Learned estimates of DFT results for possibly hypothetical materials:

ScMg2Pt (P2/c) by ML-DFT (r2SCAN) -> plasma frequency 3.6 eV
Y2GaCu2Pd4Au (R-3m) by ML-DFT (r2SCAN) -> plasma frequency 4.4 eV
Pd6Cu5P (P4/nmm) by ML-DFT (r2SCAN) -> plasma frequency 4.5 eV
Sc4RhZnGa2 (R-3m) by ML-DFT (r2SCAN) -> plasma frequency 3.5 eV
Fe5Sb (C2/m) by ML-DFT (r2SCAN) -> plasma frequency 4.8 eV
SrBi2Au6 (P6/mmm) by ML-DFT (r2SCAN) -> plasma frequency 5.0 eV
Ti13Ni2 (P-1) by ML-DFT (r2SCAN) -> plasma frequency 1.6 eV
Ta2Ni9Zn (P4/mmm) by ML-DFT (r2SCAN) -> plasma frequency 2.1 eV
ScZn7Ge2Pt6 (P4/mmm) by ML-DFT (r2SCAN) -> plasma frequency 4.8 eV
Ca2CuZn7 (Imm2) by ML-DFT (r2SCAN) -> plasma frequency 5.9 eV
ZnIn3Ga6Co9Ir (Cmcm) by ML-DFT (r2SCAN) -> plasma frequency 3.1 eV
CaYZn2Co6B2 (C2) by ML-DFT (r2SCAN) -> plasma frequency 2.3 eV